About these data: all values are estimated by a machine-learned model of the named method and are neither calculated nor measured. Some random noise has been added.

The surrogate HSE06 number for the total binding energy (fully separated minus clustered, neutral charge states throughout) of a dopant-vacancy complex of composition N3ZnV in germanium is about 6.18 eV.
The dopant segregation energy obtained with surrogate r2SCAN for the Sn-on-Ge substitution at the buried interface of In-covered Ge(110) (remark: an idealized interface) is about -0.69 eV.
Question: For the Pt(001)/rutile-type RuO2(100) junction incorporating 9.6 atoms of O per square nanometre (remark: this method has passed no lab check, and failed one on pairs that react), what is the work of separation (relaxed, with the impurity staying on whichever surface gives the lower energy) in surrogate r2SCAN+rVV10? Answer: 1.9 J/m².
Surrogate HSE06 binding energy (neutral pair relative to its separate neutral parts, positive if bound) for a single La atom replacing Y in the first coordination shell of one B atom in an interstitial position in bixbyite Y2O3: about 1.18 eV.
With the surrogate r2SCAN functional, the segregation energy (energy change on moving the dopant from inside the semiconductor to its most stable interface site) for Pt7Cu (relaxed from COD 9017665) on Si(110) with As substituting for Si at the interface (remark: an idealized interface) works out to -1.0 eV.
Next is the nearest-neighbour configuration of Ni occupying one Mo site and the Na_Mo substitutional defect in monolayer MoSe2, where surrogate HSE06 puts the defect binding energy (pair and separate parts all uncharged, positive means bound) at about 0.86 eV.
System: the nearest-neighbour configuration of a single W atom replacing Ge and the S_i defect in SiGe (F-43m); functional: surrogate HSE06; pair stabilization energy (energy saved by combining two neutral defects into a neutral complex): 1.39 eV.
Based on surrogate HSE06, the association energy (energy released on pairing, with all species neutral) for Li on the Hf sublattice paired with the C_O substitutional defect at nearest-neighbour distance in polar orthorhombic HfO2 is estimated at about 4.02 eV.
Note on a single F vacancy in fluorite CaF2 after capturing the Ag_i defect: pair binding energy (neutral charge states, negative if unbound) with surrogate HSE06 is about 1.5 eV.
Turning to vanadium occupying one Al site next to the Na interstitial in α-Al2O3 (remark: all defects neutral), the surrogate HSE06 defect-pair binding energy amounts to 1.4 eV.
For the Cr-on-Ga substitution and Te substituting for O in adjacent positions in the β-Ga2O3 lattice, the surrogate HSE06 pair binding energy (neutral charge states, negative if unbound) is 0.34 eV.
The surrogate r2SCAN+rVV10 prediction for the work of separation after relaxation of a film of Os(0001) on B-ended aluminium diboride-type NbB2(0001) with 6.9e14 atoms/cm² of B at the interface (remark: this method has passed no lab check, and failed one on pairs that react) is 3.53 J/m².
